Properties predicted by machine learning for possibly hypothetical materials (not simulated directly).

crystal & symmetry & functional & bulk modulus K [GPa] \\
\hline
PtIn$_2$AlCa$_6$ & I4$_1$/acd & ML-DFT-r2SCAN & 35.8 \\
Fe$_3$U$_2$Ac$_2$As$_6$O$_{28}$ & R$\bar{3}$m & ML-r2SCAN+U & 98 \\
CoMgAs & P4/nmm & ML-DFT-r2SCAN & 97 \\
Pt$_5$Mo$_3$Ga$_6$Y$_7$ & C2/m & ML-DFT-r2SCAN & 116 \\
Cd2Ga4Ag2Se7S2 & Cm & ML-r2SCAN+rVV10 & 54 \\
TiCoSr$_2$O$_6$ & C2/m & ML-r2SCAN+U & 174 \\
Hf$_5$U$_2$Pa$_2$P$_{10}$ & P$\bar{1}$ & ML-DFT-r2SCAN & 117 \\
LuGdCaO$_4$ & Pnma & ML-DFT-r2SCAN & 133 \\